glassy SnSiS (atomic ratio Sn:Si:S = 37:40:23) was studied in ML-r2SCAN with HSE06's shift (remark: a learned potential made the glass; this method failed a lab check), where its predicted Tauc optical gap equals 0.6 eV.